# Neural-network predictions for materials that may not exist (not first-principles results)

Calculations on a (101)-oriented surface of orthorhombic Cu1 P1 S1 [Pnma, #62] with ML-RPBE yield an adsorption energy of atomic hydrogen at the GGA-RPBE level of -0.4 eV.
With ML-r²SCAN, we obtain for a (0001)-oriented surface of rhombohedral iridium monoboride (IrB) [R$\bar{3}$m, #166] a ΔE_OOH* (r2SCAN) of 3.2 eV.
Calculations on a (100)-oriented surface of cubic Cr4 Ge3 [I$\bar{4}$3d, #220] with ML-BEEF-vdW, on RPBE's structures yield a ΔE$_{ads}$ of H* (DFT, BEEF-vdW) of -0.3 eV.
With an ML model of the study of adsorption in HSE06+D4 (starting from r2SCAN's structures), we obtain for a (0001)-oriented surface of trigonal Cu6 S1 [P$\bar{3}$1c, #163] an O adsorption energy (HSE06+D4) of 1.3 eV.
With an ML model of the study of adsorption in HSE06+D4 (starting from r2SCAN+rVV10's structures), we obtain for a (100)-oriented surface of cubic P4 Sn3 [P$\bar{4}$3m, #215] an adsorption energy E$_{ads}$ of CO calculated using HSE06 with the D4 dispersion correction of -0.3 eV.
With ML-r²SCAN, we obtain for a (111)-oriented surface of cubic Nb1 O7 Si1 V1 [P2$_{1}$3, #198] a C adsorption energy (r2SCAN) of 3.5 eV.
With ML-r²SCAN, we obtain for a (111)-oriented surface of tetragonal Hf2 Mo7 Ni1 S21 Ti2 [P$\bar{4}$m2, #115] a ΔE_OH* (r2SCAN) of -0.9 eV.
Calculations on a (2$\bar{1}$1)-oriented surface of triclinic Rh2 Te5 [P$\bar{1}$, #2] with ML-RPBE yield an adsorption energy of atomic oxygen at the GGA-RPBE level of 1.8 eV.